Output of a DFT surrogate for possibly hypothetical materials (not simulated directly)

ML-r²SCAN run on Sr2AlSbO5 (space group P21/c) finished: minimum lattice thermal conductivity κ_min = 1.0 W/m·K